Surrogate-model predictions

At the ML-estimated r2SCAN+rVV10 level, the hexagonal Zn(0001)/hexagonal Sc2O2S(0001) interface (remark: this method failed a lab check: work of separation) shows a work of separation of 0.4 J/m².